an ML model of a dielectric-dependent hybrid+SOC predicts that a K0.5Na0.5Ta0.75Nb0.25O3/Ba0.5Pb0.5TiO3 heterostructure, strained to LaScO3 (001) (remark: this method failed a lab check) has a valence band discontinuity ΔEv (positive if higher in the first layer) of -0.7 eV.

an ML model of a dielectric-dependent hybrid+SOC gives a NaTaO3/LaScO3 heterostructure, strained to BaTiO3 (001) (remark: this method failed a lab check) a valence band discontinuity ΔEv (positive if higher in the first layer) of -0.1 eV.

an ML model of a dielectric-dependent hybrid+SOC gives a Sr0.5Ca0.5Hf0.5Sn0.5O3/LaInO3 heterostructure, strained to SrGe0.75Sn0.25O3 (001) (remark: this method failed a lab check) a valence band discontinuity ΔEv (positive if higher in the first layer) of -0.9 eV.

an ML model of a dielectric-dependent hybrid+SOC gives a NaNbO3/CaSnO3 heterostructure, strained to K0.5Na0.5Nb0.5Sb0.5O3 (001) (remark: this method failed a lab check) a valence band discontinuity ΔEv (positive if higher in the first layer) of 0.8 eV.

an ML model of a dielectric-dependent hybrid+SOC gives BaSnO3/K0.5Na0.5NbO3 on LaInO3(001) (remark: this method failed a lab check) a valence band discontinuity ΔEv (positive if higher in the first layer) of -0.6 eV.

an ML model of a dielectric-dependent hybrid+SOC gives a KTa0.5Sb0.5O3/NaTa0.5Sb0.5O3 heterostructure, strained to KTaO3 (001) (remark: this method failed a lab check) a valence band discontinuity ΔEv (positive if higher in the first layer) of 0.0 eV.

an ML model of a dielectric-dependent hybrid+SOC gives BaHf0.75Ti0.25O3/LaYO3 on GdScO3(001) (remark: this method failed a lab check) a valence band discontinuity ΔEv (positive if higher in the first layer) of -0.2 eV.

an ML model of a dielectric-dependent hybrid+SOC gives a β-Al0.75Ga1.25O3/β-Al1.25Ga0.75O3 heterostructure, strained to β-Al1.5In0.25Ga0.25O3 (001) (remark: this method failed a lab check) a valence band discontinuity ΔEv (positive if higher in the first layer) of 0.1 eV.

an ML model of a dielectric-dependent hybrid+SOC gives a β-AlIn0.25Ga0.75O3/β-Al1.5Ga0.5O3 heterostructure, strained to β-Al1.25In0.5Ga0.25O3 (−201) (remark: this method failed a lab check) a valence band discontinuity ΔEv (positive if higher in the first layer) of 0.3 eV.

an ML model of a dielectric-dependent hybrid+SOC predicts that a KSbO3/NaSbO3 heterostructure, strained to SrTiO3 (001) (remark: this method failed a lab check) has a valence band discontinuity ΔEv (positive if higher in the first layer) of 0.4 eV.

an ML model of a dielectric-dependent hybrid+SOC gives an YLuO3/PbTiO3 heterostructure, strained to SrSn0.5Ti0.5O3 (001) (remark: this method failed a lab check) a valence band discontinuity ΔEv (positive if higher in the first layer) of -0.7 eV.

an ML model of a dielectric-dependent hybrid+SOC gives an AgTaO3/K0.5Ag0.5NbO3 heterostructure, strained to PrScO3 (001) (remark: this method failed a lab check) a valence band discontinuity ΔEv (positive if higher in the first layer) of 0.2 eV.

an ML model of a dielectric-dependent hybrid+SOC gives a La0.5Y0.5Al0.75Sc0.25O3/AgNbO3 heterostructure, strained to KNb0.5Sb0.5O3 (001) (remark: this method failed a lab check) a valence band discontinuity ΔEv (positive if higher in the first layer) of -0.9 eV.

an ML model of a dielectric-dependent hybrid+SOC predicts that LaAl0.75Y0.25O3/K0.5Na0.5Ta0.75Sb0.25O3 on SrTiO3(001) (remark: this method failed a lab check) has a valence band discontinuity ΔEv (positive if higher in the first layer) of 0.4 eV.

an ML model of a dielectric-dependent hybrid+SOC predicts that a β-Al0.5In0.25Ga1.25O3/β-Al1.5Ga0.5O3 heterostructure, strained to β-Ga2O3 (010) (remark: this method failed a lab check) has a valence band discontinuity ΔEv (positive if higher in the first layer) of 0.2 eV.

an ML model of a dielectric-dependent hybrid+SOC gives a BiInO3/Sr0.5Pb0.5HfO3 heterostructure, strained to SrHf0.75Sn0.25O3 (001) (remark: this method failed a lab check) a valence band discontinuity ΔEv (positive if higher in the first layer) of 0.0 eV.

an ML model of a dielectric-dependent hybrid+SOC predicts that a Ba0.5Pb0.5ZrO3/Y0.5Bi0.5ScO3 heterostructure, strained to Sr0.5Ca0.5ZrO3 (001) (remark: this method failed a lab check) has a valence band discontinuity ΔEv (positive if higher in the first layer) of -0.3 eV.

an ML model of a dielectric-dependent hybrid+SOC predicts that a NaTaO3/SrZr0.75Sn0.25O3 heterostructure, strained to KTa0.5Nb0.5O3 (001) (remark: this method failed a lab check) has a valence band discontinuity ΔEv (positive if higher in the first layer) of 0.4 eV.

an ML model of a dielectric-dependent hybrid+SOC gives β-Al0.75In0.5Ga0.75O3/β-Al0.75In0.25GaO3 on β-Al1.5Ga0.5O3(−201) (remark: this method failed a lab check) a valence band discontinuity ΔEv (positive if higher in the first layer) of 0.3 eV.

an ML model of a dielectric-dependent hybrid+SOC predicts that a Ba0.5Sr0.5TiO3/KTaO3 heterostructure, strained to PrScO3 (001) (remark: this method failed a lab check) has a valence band discontinuity ΔEv (positive if higher in the first layer) of 0.4 eV.

an ML model of a dielectric-dependent hybrid+SOC predicts that a β-In0.25Ga1.75O3/β-AlIn0.25Ga0.75O3 heterostructure, strained to β-Al0.25Ga1.75O3 (−201) (remark: this method failed a lab check) has a valence band discontinuity ΔEv (positive if higher in the first layer) of 0.2 eV.

an ML model of a dielectric-dependent hybrid+SOC gives PbTiO3/LaGaO3 on BaTiO3(001) (remark: this method failed a lab check) a valence band discontinuity ΔEv (positive if higher in the first layer) of 1.2 eV.

an ML model of a dielectric-dependent hybrid+SOC predicts that β-In0.25Ga1.75O3/β-Al0.25In0.5Ga1.25O3 on β-Al0.5In0.25Ga1.25O3(001) (remark: this method failed a lab check) has a valence band discontinuity ΔEv (positive if higher in the first layer) of -0.2 eV.

an ML model of a dielectric-dependent hybrid+SOC predicts that La0.5Y0.5GaO3/NaSbO3 on AgNbO3(001) (remark: this method failed a lab check) has a valence band discontinuity ΔEv (positive if higher in the first layer) of 0.6 eV.